Estimated by a model fitted to DFT

Calculations on P4/mmm TiAlN2(110) [rock salt (100)] on Fm-3m TaN(100) with ML-r2SCAN+rVV10 yield an ideal work of separation of 1.49 J m-2.

Calculations on orthorhombic Nb5B6(010) on cubic SiC2N4(110) with ML-r2SCAN+rVV10 (remark: this method failed a lab check: work of separation) yield an ideal work of separation of 2.07 J m-2.

Calculations on cubic LaMg(100) on rhombohedral RbLaS2(10-14) with ML-r2SCAN+rVV10 (remark: this method failed a lab check: work of separation) yield an ideal work of separation of 0.77 J m-2.

Calculations on Pm-3m BaMoO3(110) on Pm-3n Mo3Si(110) with ML-r2SCAN+rVV10 yield an ideal work of separation of 2.48 J m-2.

With ML-r2SCAN+rVV10, we obtain for hexagonal rhenium(0001) on orthorhombic Rb2PtS2(011) (remark: this method failed a lab check: work of separation) an ideal work of separation of 0.99 J m-2.

With ML-r2SCAN+rVV10, we obtain for Fm-3m Ir(100) on Pa-3 PtAs2(100) (remark: this method failed a lab check: work of separation) an ideal work of separation of 3.43 J m-2.

Calculations on Im-3m Fe(110) on Pm-3n V3Sb(110) with ML-r2SCAN+rVV10 yield an ideal work of separation of 5.35 J m-2.

With ML-r2SCAN+rVV10, we obtain for I4/mmm K2HgO2(001) on P4/nmm CaHI(001) an ideal work of separation of 0.18 J m-2.

With ML-r2SCAN+rVV10, we obtain for tetragonal NiSi3P4(100) on cubic barium sulfide (100) an ideal work of separation of 0.38 J m-2.

Calculations on Pnma Ca3SiO(001) on I-42d CuGaS2(110) with ML-r2SCAN+rVV10 yield an ideal work of separation of 1.33 J m-2.

Calculations on cubic yttrium phosphide (100) on hexagonal AuSn(10-10) with ML-r2SCAN+rVV10 yield an ideal work of separation of 0.93 J m-2.

Calculations on orthorhombic AuSn4(010) on monoclinic hafnium oxide (11-1) with ML-r2SCAN+rVV10 (remark: this method failed a lab check: work of separation) yield an ideal work of separation of 0.6 J m-2.

Calculations on ε-Cu15Si4(110) on hcp osmium(10-11) with ML-r2SCAN+rVV10 yield an ideal work of separation of 4.89 J m-2.

Calculations on cubic zinc sulfide (110) on cubic ruthenium monosilicide (110) with ML-r2SCAN+rVV10 yield an ideal work of separation of 1.16 J m-2.

Calculations on δ-NbN(100) on tetragonal calcium hydride chloride (001) with ML-r2SCAN+rVV10 (remark: this method failed a lab check: work of separation) yield an ideal work of separation of 0.46 J m-2.

Calculations on P6/mmm ZrB2(11-20) on C2/c LuNbO4(010) with ML-r2SCAN+rVV10 (remark: this method failed a lab check: work of separation) yield an ideal work of separation of 1.49 J m-2.

With ML-r2SCAN+rVV10, we obtain for orthorhombic nickel germanide (011) on cubic thorium mononitride (100) an ideal work of separation of 2.08 J m-2.

With ML-r2SCAN+rVV10, we obtain for Pm-3m RuAl(100) on R-3m CuFeO2(01-12) (remark: this method failed a lab check: work of separation) an ideal work of separation of 2.62 J m-2.

With ML-r2SCAN+rVV10, we obtain for orthorhombic Ti6Ge5(010) on L12 NbRh3(100) an ideal work of separation of 4.22 J m-2.

With ML-r2SCAN+rVV10, we obtain for monoclinic tantalum ditelluride (20-1) on Heusler Co2MnSn(111) an ideal work of separation of 1.82 J m-2.

With ML-r2SCAN+rVV10, we obtain for hexagonal PtSb(10-10) on hexagonal AuSn(10-10) an ideal work of separation of 1.73 J m-2.

With ML-r2SCAN+rVV10, we obtain for 6H SiC(0001)B on R3m MoS2(0001) an ideal work of separation of 0.64 J m-2.

With ML-r2SCAN+rVV10, we obtain for P-3m1 TiTe2(0001) on I4/mmm Ca4As2O(001) (remark: this method failed a lab check: work of separation) an ideal work of separation of 0.55 J m-2.

Calculations on cubic lead sulfide (100) on fluorite calcium fluoride (110) with ML-r2SCAN+rVV10 yield an ideal work of separation of 0.44 J m-2.

Calculations on cubic YPd3(110) on orthorhombic calcium metaborate (001) with ML-r2SCAN+rVV10 (remark: this method failed a lab check: work of separation) yield an ideal work of separation of 0.84 J m-2.

With ML-r2SCAN+rVV10, we obtain for tetragonal pentavanadium trisilicide (101) on orthorhombic Cs2P3(001) (remark: this method failed a lab check: work of separation) an ideal work of separation of 0.51 J m-2.

With ML-r2SCAN+rVV10, we obtain for silver(001) on top of calcium stannate (001) (remark: this method failed a lab check: a work of adhesion's change between two substrates) an ideal work of separation of 1.04 J m-2.

Calculations on Li(110) on TiSi2(010) (C49 structure) with ML-r2SCAN+rVV10 (remark: this method has passed no lab check, and failed one on pairs that react) yield an ideal work of separation of 1.92 J m-2.

With ML-r2SCAN+rVV10, we obtain for titanium dioxide (101) (I4_1/amd) on orthorhombic lead(II) oxide (100) an ideal work of separation of 0.39 J m-2.

With ML-r2SCAN+rVV10, we obtain for tetragonal iron platinum (001) on tetragonal copper dialuminide (211) an ideal work of separation of 4.53 J m-2.

With ML-r2SCAN+rVV10, we obtain for tetragonal manganese aluminum (001) on cubic LaCd(111) an ideal work of separation of 2.35 J m-2.

Calculations on tetragonal bismuth oxytelluride (103) on cubic SnF3(110) with ML-r2SCAN+rVV10 yield an ideal work of separation of 0.45 J m-2.